Estimates, from a fitted model

For each compound: ML-estimated lattice thermal conductivity [W/mK]; ML-estimated Young's modulus E [GPa]
OsBi₂Te (osmium bismuth telluride) | 1.53 65
TmP₀.₉₂Sb₀.₀₈ | 7.7 142
SnTeAu | 1.25 69
ScAgTe₂ (scandium silver telluride) | 0.76 54
GaP₀.₇₄Sb₀.₂₆ | 23.3 117
Sr₅In₂As₆ (strontium indium arsenide) | 1.25 66
InCu0.47Ag0.53Te2 | 1.97 44.7
Ca₃InP₃ (calcium indium phosphide) | 2.29 80
Ca₃.₅In₀.₅Bi₃ intermetallic (I4̄3d, cubic) | 0.80 48.0
Nb₀.₈₅CoSb₀.₉As₀.₁ | 4.10 195
YbSe₂ (ytterbium selenide) | 2.51 69
BaAg2Te2 | 0.498 36.7
SnB₁.₃₉₂Te₂.₅₅S₀.₄₅ (P2₁/m, monoclinic) | 1.44 42.1
InP0.85Sb0.15 | 18.6 78
Cu0.78Ag0.22InTe2 | 2.29 48.8
RuB₂Te (Im3̄, cubic) | 18.0 209
Tl₀.₀₀₁₅Cu₀.₀₀₈₅Bi₂Te₃ (thallium copper bismuth telluride) | 1.02 46.9
ZrMnSe (zirconium manganese selenide) | 7.1 146
Ag₁₅ScAs₂Se₁₄ | 0.236 32.4
Ca₃.₂₁Ho₀.₇₉Bi₃ intermetallic | 1.40 60
Os₀.₅Ru₀.₅Sb₂Te (Im3̄, cubic) | 1.65 102
Cu₀.₉InHg₀.₁Se₂ (copper indium mercury selenide) | 1.81 55
Ge0.99CoO0.01 | 3.14 208
Pb0.47Sn0.53S | 0.71 51